Q: What does ML-r²SCAN give for copper containing dissolved selenium at 400 kelvin?
A: The free energy of segregation to grain boundaries is -0.86 eV.

Task: estimate the ML-r²SCAN result for Ge<sub>10</sub>Rh<sub>4</sub>Y<sub>5</sub> (310) in P4/mbm.
Answer: work function 4.03 eV

Q: What does ML-r²SCAN give for AgInPdPt in F-43m?
A: The plasma frequency is 7.28 eV.

Q: What does ML-r²SCAN give for the (210) surface of TiV3N6 in Pmn21?
A: The surface energy is 1.01 J/m2.

Q: What does ML-r2SCAN with HSE06 band edges give for ZnO(000-1) covered by Hf<sub>2</sub>Ni (remark: this method failed a lab check)?
A: The electron barrier is -0.17 eV.

Task: estimate the ML-HSE06 result for Ca<sub>2</sub>Mg<sub>3</sub>Ni<sub>4</sub>O<sub>15</sub>Se<sub>3</sub> (22-1) in P1 (from the bulk band edges).
Answer: ionization energy 6.45 eV

Task: estimate the ML-r2SCAN+rVV10 result for Al<sub>2</sub>GeO<sub>5</sub>Zn in I4mm.
Answer: formation energy -2.38 eV/atom

Task: estimate the ML-r²SCAN result for Br<sub>7</sub>Cu<sub>2</sub>Se<sub>2</sub> in Imm2.
Answer: plasma frequency 1.60 eV

Q: What does ML-r²SCAN give for Al<sub>12</sub>BeGe<sub>2</sub>SiTi<sub>2</sub> in P-31m?
A: The shear modulus is 53 GPa.

Q: What does ML-r²SCAN give for InAs(100) covered by Rh<sub>3</sub>Te<sub>2</sub>?
A: The interface energy is 0.44 J/m².

Task: estimate the ML-r2SCAN with HSE06 band edges result for Zn-site Li in Cu<sub>2</sub>ZnSiS<sub>4</sub> (CZSiS) in I-42m (remark: further charges may be stable).
Answer: transition level above valence band (0/-1) 0.14 eV

Q: What does ML-r2SCAN+rVV10 give for Sb<sub>2</sub>Se<sub>7</sub>SnTi<sub>2</sub> in P-1?
A: The mean electron effective mass is 1.26 m_e.

Task: estimate the ML-r²SCAN result for an amorphous SiO<sub>2</sub>/HfO<sub>2</sub> gate stack with 10.9×10¹⁴ cations/cm² in its NbO_x dipole layer (remark: a learned potential made the glass; this method failed a lab check; the HfO2 is largely crystalline).
Answer: threshold shift -0.238 V

Q: What does ML-r²SCAN give for Bi3AlSe6 in No. 160?
A: The electronic permittivity by r2SCAN is 12.9.

Task: estimate the ML-r²SCAN result for the (10-10) surface of YTiNb2S6 in P6322.
Answer: work function 4.13 eV

Task: estimate the ML-r2SCAN+rVV10 result for NbOBr<sub>3</sub> (niobium oxide tribromide) in P6<sub>3</sub>/m.
Answer: shear modulus 12.2 GPa